Machine-learning estimates, not calculations

Task: estimate the surrogate r2SCAN+rVV10 result for a film of tetragonal VNi₃ (001) on trigonal Sm₂O₂Se (011̄1) (remark: this method failed a lab check: work of separation).
Answer: work of separation 2.2 J m⁻²

Q: What does surrogate r2SCAN+rVV10 give for a film of hexagonal C (0001) on hexagonal WC (112̄0)?
A: The work of separation is 0.86 J m⁻².

Task: estimate the surrogate r2SCAN+rVV10 result for P21/m Ir4Si5(001) on Fdd2 Sr3P4(010) (remark: this method failed a lab check: work of separation).
Answer: work of separation 1.46 J m⁻²

Task: estimate the surrogate r2SCAN+rVV10 result for Pm-3m SrHg(100) on R-3m MoB2(01-12).
Answer: work of separation 2.15 J m⁻²